Compound & Space group & System & Functional & Remark & Result \\
\hline
tetragonal Be$_2$TeS & No. 122 & - & ML-r2SCAN shifted to the HSE06 gap & - & ideal solar cell efficiency for a 0.5 μm thick absorber with direct absorption only 0.4 % \\
Ti2Pd3Cu & P4mm & - & ML-r2SCAN meta-GGA & - & abs(P(E$_F$)) 2.7 % \\
Tb2O2S & P-3m1 & (10-10) surface, from the bulk band edges & ML-r2SCAN meta-GGA & 4f levels left out & conduction band minimum below the vacuum level 2.81 eV \\
BeSiF6 & P42/nmc & - & ML-r2SCAN meta-GGA & - & highest LO frequency of the IR-active modes 1022 cm-1 \\